Values estimated by a neural network for materials that may not exist

CdSe/In0.0625Ga0.9375P heterojunction, (001) orientation, at the in-plane lattice constant of InP by ML-HSE06 + SOC (remark: this method failed a lab check) -> electron barrier from the first layer into the second 0.44 eV
WO(P2O7) (P2_1/c) by ML-r²SCAN (remark: without LO-TO splitting) -> highest zone-center phonon 1335 cm-1
AcNiNpO6 (P312) by ML-r²SCAN+U -> electron effective mass 26.3 m_e
RbPa3NbTl3O12 (Fd-3m) by ML-r²SCANh -> static dielectric constant 47.6